Estimates for ideal, clean interfaces

estimated r2SCAN+rVV10 gives Ni(001) on NbC(110) (rock salt structure) (remark: this method has passed no lab check, and failed one on pairs that react) a reversible work per unit area to separate the interface into two free surfaces of 4.49 J m-2.